{"compound": "MgCd₃Te₄", "space_group": "No. 115", "system": "at T = 300 K", "method": "ML-r²SCAN+rVV10", "monoisotopic lattice thermal conductivity [W/m-K]": 4.1}